ML-r²SCAN predicts that Sb₂PdAl₃ [R3̄m, No. 166] has a cohesive energy of 3.61 eV/atom.
ML-r²SCAN predicts that Pd₅Sc₄Ga [P4/mmm, No. 123] has a cohesive energy of 4.82 eV/atom.
ML-r²SCAN gives NaSbO₃ [I4₁, No. 80] a cohesive energy of 4.12 eV/atom.
ML-r²SCAN predicts that WTbSrKO₆ [F4̄3m, No. 216] has a cohesive energy of 6.16 eV/atom.
ML-r²SCAN gives Sr6Nb20Mo3Au15 [Cm] a cohesive energy of 4.95 eV/atom.
ML-r²SCAN predicts that Al₂Rb₂O₃I₂ [C2/m, No. 12] has a cohesive energy of 4.54 eV/atom.
ML-r²SCAN gives La₆Sr₃Te₈S₄ [I4̄2d, No. 122] a cohesive energy of 4.95 eV/atom.
ML-r2SCAN+rVV10 gives AuZnAlMg₃Se₆ [C2/c, No. 15] a cohesive energy of 3.62 eV/atom.
ML-r²SCAN gives CaSn2O5 [P-1] a cohesive energy of 5.03 eV/atom.
ML-r²SCAN gives Ta₄CF₃ [Fdd2, No. 43] a cohesive energy of 6.92 eV/atom.
ML-r2SCAN+rVV10 predicts that Y2Ni2Bi4Te3Se4 [P63/mmc] has a cohesive energy of 3.96 eV/atom.
ML-r²SCAN gives NiIn₄S₃ [Pm3̄m, No. 221] a cohesive energy of 3.30 eV/atom.
ML-r2SCAN+rVV10 predicts that HgBe3F6 [Cm] has a cohesive energy of 4.90 eV/atom.
ML-r²SCAN gives Sc2Ti3AgNi4 [P-4m2] a cohesive energy of 4.63 eV/atom.
ML-r²SCAN predicts that Ti8Nb2Rh [C2/m] has a cohesive energy of 5.21 eV/atom.
ML-r2SCAN+rVV10 gives AlY₃La₃S₃ [Cmme, No. 67] a cohesive energy of 5.46 eV/atom.
ML-r²SCAN gives TaZn₂AgCs₂O₆ [C2/m, No. 12] a cohesive energy of 4.56 eV/atom.
ML-r2SCAN+rVV10 gives Co₂InY₆Se₇ [Cmcm, No. 63] a cohesive energy of 5.23 eV/atom.
ML-r²SCAN gives GaK2O3 [Immm] a cohesive energy of 3.79 eV/atom.
ML-r2SCAN+rVV10 predicts that Sn8H12As2O2 [P-1] has a cohesive energy of 3.13 eV/atom.
ML-r²SCAN predicts that InLa₃As₈O₂₈ [I4/mmm, No. 139] has a cohesive energy of 4.62 eV/atom.
ML-r²SCAN predicts that Rh₃Mo₅Ta₆Sc₄ [P4₂/mmc, No. 131] has a cohesive energy of 6.36 eV/atom.
ML-r2SCAN+rVV10 predicts that Li2MgTeBr2 [Cmc21] has a cohesive energy of 3.19 eV/atom.
ML-r2SCAN+rVV10 gives Bi₂InCa [P4/mmm, No. 123] a cohesive energy of 2.97 eV/atom.
ML-r2SCAN+rVV10 predicts that C14H20Cl2As4O4 [P-1] has a cohesive energy of 4.38 eV/atom.
ML-r²SCAN gives Pd₁₇Al₇Mg₂YBa₁₄ [P3̄m1, No. 164] a cohesive energy of 3.83 eV/atom.
ML-r²SCAN predicts that ScRbN₂ [I4₁/amd, No. 141] has a cohesive energy of 4.34 eV/atom.
ML-r²SCAN gives Zr₂LaGe₃ [Amm2, No. 38] a cohesive energy of 5.35 eV/atom.
ML-r²SCAN gives CrInCaS₄ [Imma, No. 74] a cohesive energy of 4.06 eV/atom.
ML-r²SCAN predicts that La4NbRu2 [C2/m] has a cohesive energy of 5.18 eV/atom.
ML-r²SCAN gives IrCrH₃ [Cmcm, No. 63] a cohesive energy of 3.65 eV/atom.
ML-r2SCAN+rVV10 gives Ta₄PdCo₂Se₁₂ [C2/m, No. 12] a cohesive energy of 5.00 eV/atom.